Estimates only: a machine-learned model predicted what each named method would give, and no value below is a calculation or measurement. Some random noise has been added.

System: the first-neighbour pair formed by Pd substituting for Si and the Ba-on-Ge substitution in SiGe, ordered as zinc blende (the real alloy is random); functional: ML-HSE06; pairing energy (isolated neutral defects minus neutral pair, positive if bound): about 2.4 eV.
Modelling the first-neighbour pair formed by the F-on-Ge substitution and Pt at a site normally held by Ge in SiGe (F-43m) with ML-HSE06, one finds that the pair binding strength (energy by which the neutral pair lies below its separate neutral constituents) is about 1.13 eV.
For a vacancy whose nearest neighbours include one Al and three Mg in Ge (remark: all defects neutral), ML-HSE06 gives the cumulative binding energy as about 3.9 eV.
[ML-HSE06] The neutral-pair binding energy (positive when the pair is more stable than its separate neutral parts) for a defect pair in SiGe, ordered as zinc blende (the real alloy is random) with one Cr atom in an interstitial position next to one F atom in place of a host Si atom is about 2.1 eV.
Method: ML-HSE06; property: neutral-state binding energy; structure: an extra Ru atom between lattice sites with substitutional S on the Si site as its nearest neighbour in SiGe (F-43m); value: 0.9 eV.
Result for the Ta_i defect bound to a vacant site bordered by two Ga in substitutional positions in Si, ML-HSE06 level, neutral-interstitial binding energy: about 2.58 eV.
The ML-HSE06 data give the defect binding energy (pair and separate parts all uncharged, positive means bound) for interstitial C directly beside a substitutional Zn atom in Ge (Fd-3m) as 1.1 eV.
Our ML-HSE06 estimate of the interstitial detachment energy (cost of moving the added interstitial far from the cluster, all species neutral) for a single Nb interstitial trapped by a vacant site bordered by four N in substitutional positions in germanium is about 3.3 eV.
For the Sn_Ge substitutional defect with the Ag-on-Ge substitution as its nearest neighbour in SiGe, ordered as zinc blende (the real alloy is random) (remark: all defects neutral), ML-HSE06 gives the pair binding energy as 0.0 eV.
The ML-HSE06 value of the defect binding energy (pair and separate parts all uncharged, positive means bound) for an extra S atom between lattice sites as a nearest neighbour of one B atom in an interstitial position in Si is 2.1 eV.
Going by ML-HSE06, the association energy (energy released on pairing, with all species neutral) for the P-on-Si substitution next to the Na-on-Ge substitution in SiGe, ordered as zinc blende (the real alloy is random) should be 2.11 eV.
We consider the 1NN complex of an interstitial Au atom with an extra Ni atom between lattice sites in Si (remark: all defects neutral), for which the ML-HSE06 binding energy is 0.56 eV.
The ML-HSE06 value of the pair binding energy (energy of the isolated neutral defects minus that of the neutral pair) for silicon with substitutional Ge on the Si site sitting right next to Mg at a site normally held by Si is 0.7 eV.
ML-HSE06 puts the complex binding energy (sum of the two neutral formation energies minus that of the neutral pair) for an extra C atom between lattice sites with substitutional Fe on the Ge site as its nearest neighbour in Ge at 2.2 eV.
We consider the nearest-neighbour pair of the Sn-on-Si substitution and an interstitial Pd atom in Si (Fd-3m), for which the ML-HSE06 neutral-state binding energy is 0.38 eV.
Note on a complex of one vacancy and one P and three Mg on adjoining lattice sites in germanium: overall cluster binding energy (all species neutral, positive when more stable than the fully separated parts) with ML-HSE06 is about 5.0 eV.
